# Values estimated by a neural network for materials that may not exist (not calculations)

Formula, Space group, System, Functional, Result
Ra5B4TeO14, "P4/mnc, #128", 300 K, ML-r2SCAN, isotopically pure κ_ph 0.84 W m⁻¹ K⁻¹
CsScTlZn2F9, "Pc, #7", 300 K, ML-r2SCAN, isotopically pure κ_ph 0.77 W m⁻¹ K⁻¹
Ra2Te3Se, Cm, -, ML-r2SCAN+rVV10, mean κ_lat at room temperature with no phonon–isotope scattering (r2SCAN phonon BTE) 0.81 W m⁻¹ K⁻¹
Zn2SnS4, "I-42m, #121", 300 K, ML-r2SCAN+rVV10, isotopically pure κ_ph 10.8 W m⁻¹ K⁻¹
La3YTi2O10, "P1, #1", 300 K, ML-r2SCAN, isotopically pure κ_ph 2.19 W m⁻¹ K⁻¹
La3Th3PaO13, R3, at 300 K, ML-r2SCAN, isotopically pure κ_ph 4.8 W m⁻¹ K⁻¹
LaPaSe4, "R-3m, #166", -, ML-r2SCAN, mean κ_lat at room temperature with no phonon–isotope scattering (r2SCAN phonon BTE) 3.5 W m⁻¹ K⁻¹
Ba(IO3)2, "P21, #4", temperature: 300, ML-r2SCAN+rVV10, mean κ_lat at room temperature with no phonon–isotope scattering (r2SCAN phonon BTE) 0.91 W m⁻¹ K⁻¹
C8H7N3O3S, "P-1, #2", temperature: 300, ML-r2SCAN+rVV10, mean κ_lat at room temperature with no phonon–isotope scattering (r2SCAN phonon BTE) 1.63 W m⁻¹ K⁻¹
In2PdSe4, "I4/m, #87", 300 K, ML-r2SCAN, isotopically pure κ_ph 3.8 W m⁻¹ K⁻¹
Ca6ZrO8, Fm-3m, -, ML-r2SCAN, mean κ_lat at room temperature with no phonon–isotope scattering (r2SCAN phonon BTE) 7.8 W m⁻¹ K⁻¹
Al2Cd2TeAs2S, F-43m, -, ML-r2SCAN+rVV10, mean κ_lat at room temperature with no phonon–isotope scattering (r2SCAN phonon BTE) 7.8 W m⁻¹ K⁻¹
CH2N4, "P1, #1", -, ML-r2SCAN+rVV10, mean κ_lat at room temperature with no phonon–isotope scattering (r2SCAN phonon BTE) 2.86 W m⁻¹ K⁻¹
Cs2Ni3Se4, "P1, #1", 300 K, ML-r2SCAN, isotopically pure κ_ph 1.11 W m⁻¹ K⁻¹
Sr7H12Cl2, "P-6, #174", 300 K, ML-r2SCAN, isotopically pure κ_ph 5.5 W m⁻¹ K⁻¹
Y2MgGeO6, "P21/c, #14", temperature: 300, ML-r2SCAN, mean κ_lat at room temperature with no phonon–isotope scattering (r2SCAN phonon BTE) 7.2 W m⁻¹ K⁻¹